# Predictions of a model fitted to DFT for possibly hypothetical materials

1. RaPbF6 (space group R-3), one radium and one lead atom with their lattice sites swapped, charge: 0: ML-DFT-r2SCAN defect formation energy E_form of a closely spaced antisite pair 4.19 eV